Estimated by a model fitted to DFT

Mo3Ga(110) (Pm-3n) with a Cu6Sn5(100) (C2/c) overlayer by surrogate r2SCAN+rVV10 -> interfacial work of separation 4 J m-2